Approximate values from a learned model for possibly hypothetical materials (not simulated directly)

Calculations on La$_2$Pt$_4$In$_3$Ge(103) in P-4m2, No. 115 with ML-r²SCAN yield a work function of 3.84 eV.
With ML-r²SCAN with HSE06 band edges, we obtain for the TiCu–Si(110) interface, with Er segregation (remark: this method failed a lab check; 4f levels left out) an electron injection barrier of 0.25 eV.